Estimates, from a fitted model

ML-estimated static dielectric constant
SmI0.03Br2.97 (No. 63) 11.2
CaNb4Co2O11 25.4
Ca2BaGe2O7 11.3
Mg0.02Mn0.98Cr2O4 9.9
Zn2.62Cu0.5PO4 8.4
BaI2·H2O 7.6
Ti2CoNiO6 19.1
NaMgVO4 8.0
Mg10Ga2Ni3O16 10.1
TiAlAs3O11 10.1
MgBr1.96Cl0.04 6.8
Y2Se3 14.2
NaSm0.4Tm0.6GeO4 10.2
BaCl2O6 6.4
Na2Ce2HfGeC2O12 12.7
CoNb2Fe4O10 18.5
Na2MgGeO4 6.7
EuHSeO5 9.3
P-3m1 Ti0.6Ir0.4Se2 30.5
Ca4LaFe3O10 21.2
Yb2Ge6Sb4Ru2O25 11.8
SrTi(GeO3)3 12.6
InCl3O9 6.8
W7S3O21 20.3
C3CoTa2O9 10.6
CsInGe2O6 (No. 142) 8.6
Mg3NiB7F29 3.72
Gd0.24Er0.76VO4 11.1
BaNd2Te3O12 15.3
Ga0.15In0.85As 14.9
Cs3Mn2Cr2Fe2Br19 6.6
NdCu3W5O15 16.2